Compound; Space group; Method; Remark; Result
amorphous Ti51La28Nb21 oxide; -; ML-r2SCAN+rVV10; a learned potential made the glass; formation energy -3.39 eV atom⁻¹
GaSi3Sn16Bi4Se8; R-3; ML-r2SCAN+rVV10; -; estimated VBM–CBM gap 0.00 eV